Machine-learning estimates for possibly hypothetical materials

[ML-r2SCAN+rVV10] thulium magnesium titanium oxide (Tm₂MgTiO₆) in P2₁/c: electron band mass = 4.0 m_e
[ML-HSE06 + spin-orbit coupling] AlP₀.₁₂₅As₀.₈₇₅–AlP₀.₅₆₂₅As₀.₄₃₇₅ heterointerface, (110) orientation, at the in-plane lattice constant of GaAs (remark: this method failed a lab check): conduction band offset (AlAs₀.₄₃₇₅P₀.₅₆₂₅ relative to AlAs₀.₈₇₅P₀.₁₂₅) = -0.13 eV
[ML-HSE06] Ba5(PO4)3Cl in P63/m: estimated energy band gap = 6.81 eV
[ML-r2SCAN+rVV10] Co-Fe compound CoFe₂ in Fddd, (111) slab: WF = 4.24 eV
[ML-r2SCAN+rVV10] a-P₂₀.₁Hf₉.₉O₇₀ (remark: a learned potential made the glass): dens. = 4.23 g/cm^3
[ML-r2SCAN] Pd5In3 on GaAs(001): specific interface energy γi = 0.83 J m⁻²
[ML-r2SCAN+rVV10] a-Hf₁₆.₈La₁₁.₈W₅O₆₆.₄ (remark: a learned potential made the glass): formation energy relative to the pure elements = -3.49 eV atom⁻¹
[ML-r2SCAN with HSE06 band edges] Zn₂HgSiSe₃S in Cm, Zn vacancy (VZn) (remark: further charges may be stable): acceptor level (0/−1) above Ev = 0.38 eV
[ML-RPBE] Tl2CdPbS4 in I-42m, (102) surface: ΔE_ads(CO) at the RPBE level = -0.01 eV
[ML-r2SCAN] a-Ga–Y–O–N (27.3 at.% Ga, 16 at.% Y, 40.3 at.% O and 16.4 at.% N) (remark: a learned potential made the glass): estimated bandgap with tail states = 2.76 eV
[ML-r2SCAN] Ag in P63/mmc, dilute Al solute: E_sol relative to the pure solute element = -0.16 eV
[ML-r2SCAN, quasi-harmonic to first order] Sr7Eu7Ge11C8Br14N30 in Pc: average linear CTE at 300 K (r2SCAN) = 14.8 ppm/K